Task: estimate the ML-RPBE result for the Sc2In2N3 (112) surface (P-4m2).
Answer: adsorption energy of CO calculated with the RPBE functional -0.87 eV

Task: estimate the ML-RPBE result for the Ca3PdAu8 (11-20) surface (R3m).
Answer: RPBE adsorption energy of N 1.33 eV

Task: estimate the ML model of the study of adsorption in HSE06+D4 (starting from r2SCAN's structures) result for the (20-1) surface of TiMn2 (C2/m).
Answer: CO adsorption energy (HSE06+D4) -2.66 eV

Task: estimate the ML model of the study of adsorption in HSE06 (starting from r2SCAN+rVV10's structures) result for the CuAlTe2 (110) surface (I-42d).
Answer: DFT-HSE06 adsorption energy of atomic oxygen 0.78 eV

Task: estimate the ML model of the study of adsorption in HSE06 (starting from r2SCAN's structures) result for the NbSn2 (10-12) surface (P6222).
Answer: ΔE_ads(OH) at the HSE06 level -1.18 eV

Q: What does ML-RPBE give for the NaNiNbO4 (110) surface (P4322)?
A: The RPBE adsorption energy of H is 0.03 eV.

Q: What does ML-RPBE give for the Zr4Nb3GaHCl3 (210) surface (Pm-3n)?
A: The RPBE adsorption energy of H is -0.75 eV.

Q: What does ML-r²SCAN give for the InTiNi (001) surface (P4/nmm)?
A: The r²SCAN adsorption energy of NH2 is -0.03 eV.

Task: estimate the ML model of the study of adsorption in HSE06 (starting from r2SCAN's structures) result for the CuAlS2 (110) surface (I-42d).
Answer: DFT-HSE06 adsorption energy of atomic hydrogen 0.78 eV

Q: What does ML-RPBE give for the Zr3Ti7Si6 (10-10) surface (P-62m)?
A: The RPBE adsorption energy of H is -1.15 eV.

Q: What does ML-r²SCAN give for the (110) surface of FeGaSi (I4mm)?
A: The r²SCAN adsorption energy of F is -0.68 eV.

Q: What does ML-r²SCAN give for the Ti3NiAl2N (111) surface (Fd-3m)?
A: The r²SCAN adsorption energy of Cl is -3.07 eV.

Q: What does ML-RPBE give for the ScWO4I (100) surface (P-1)?
A: The RPBE adsorption energy of O is 2.16 eV.

Task: estimate the ML-RPBE result for the Os3Ir7Al11 (111) surface (Cmmm).
Answer: RPBE adsorption energy of C 2.00 eV

Q: What does ML-RPBE give for the Au6B5 (110) surface (C2/c)?
A: The adsorption energy of COOH calculated with the RPBE functional is -0.47 eV.

Q: What does ML-RPBE give for the AlTi4Se8 (20-1) surface (C2/m)?
A: The RPBE adsorption energy of O is -0.42 eV.

Q: What does ML-RPBE give for the Pt5In4P (001) surface (P4/mmm)?
A: The RPBE adsorption energy of S is -0.29 eV.

Task: estimate the ML-r²SCAN result for the (10-14) surface of La4Zn2Al (R-3m).
Answer: r²SCAN adsorption energy of COOH -2.62 eV

Q: What does ML-RPBE give for the MoCl2 (110) surface (Immm)?
A: The RPBE adsorption energy of S is 0.92 eV.

Q: What does an ML model of the study of adsorption in HSE06+D4 (starting from r2SCAN's structures) give for the RhIr3 (20-21) surface (P63/mmc)?
A: The Cl* adsorption energy ΔE_ads (hybrid DFT, HSE06+D4) is -1.29 eV.

Q: What does ML-RPBE give for the (010) surface of AgMgGaTe3 (Cm)?
A: The RPBE adsorption energy of N is 1.81 eV.

Task: estimate the ML-r²SCAN result for the (11-20) surface of Sm2TeSe (R3m).
Answer: r²SCAN adsorption energy of O -2.59 eV

Q: What does ML-RPBE give for the CaMg2Pd3 (101) surface (P4/mmm)?
A: The RPBE adsorption energy of Cl is -1.99 eV.

Task: estimate the ML model of the study of adsorption in HSE06 (starting from r2SCAN's structures) result for the (100) surface of ScNb5C4 (C2/m).
Answer: DFT-HSE06 adsorption energy of atomic nitrogen -3.85 eV

Task: estimate the ML-RPBE result for the SrAgAs (11-20) surface (P-62m).
Answer: RPBE adsorption energy of C 4.17 eV

Task: estimate the ML-r²SCAN result for the FeSbS4 (101) surface (P-421m).
Answer: r²SCAN adsorption energy of H2O -0.52 eV

Task: estimate the ML-RPBE result for the Te3Se2 (10-11) surface (R32).
Answer: adsorption energy of COOH calculated with the RPBE functional 0.40 eV

Q: What does an ML model of the study of adsorption in HSE06 (starting from r2SCAN+rVV10's structures) give for the (0001) surface of AgPd2Se3 (P-3m1)?
A: The DFT-HSE06 adsorption energy of atomic sulfur is 0.86 eV.

Task: estimate the ML model of the study of adsorption in HSE06+D4 (starting from r2SCAN's structures) result for the Sr2PtP2 (130) surface (Cmc21).
Answer: S* adsorption energy ΔE_ads (hybrid DFT, HSE06+D4) -1.57 eV

Task: estimate the ML-r²SCAN result for the (111) surface of BaLa2 (Fd-3m).
Answer: r²SCAN adsorption energy of O -3.38 eV

Task: estimate the ML model of the study of adsorption in HSE06 (starting from r2SCAN's structures) result for the (010) surface of SrNdAlO4 (Cmmm).
Answer: ΔE_ads(OH) at the HSE06 level 1.49 eV

Task: estimate the ML-r²SCAN result for the (110) surface of Cr2MnSn (Fm-3m).
Answer: r²SCAN adsorption energy of N -1.44 eV